Machine-learning estimates, not calculations

β-Si3N4, +2 state of mobile interstitial Fe; ML-HSE06; migration barrier: 0.38 eV
Si (space group Fd-3m), vacancy-mediated Se diffusion, diamond-cubic, on Si's site, paired with a vacancy of Si, charge +2; estimated r2SCAN; migration enthalpy: 1.91 eV
wurtzite AlN, Ru in interstitial configuration in the +4 charge state; surrogate r2SCAN; migration energy: 3.01 eV
La2O3 (space group P-3m1), beryllium migration by the interstitial mechanism, hexagonal, charge 0; ML-predicted r2SCAN; migration barrier: 1.11 eV
Al2O3 (space group R-3c), P in interstitial configuration in the +1 charge state, corundum; surrogate HSE06; migration barrier: 1.96 eV
SiC (space group F-43m), substitutional O on the C sublattice diffusing with a C vacancy in the 0 charge state, 3C; surrogate HSE06; diffusion barrier: 3.98 eV
zinc-blende CdTe, Sn(Cd) diffusing via V(Cd) in the 0 charge state; surrogate r2SCAN; migration energy: 1.46 eV
SrTiO3, diffusing N interstitials, q = +1, tetragonal; ML-predicted r2SCAN; hopping barrier for long-range diffusion: 1.14 eV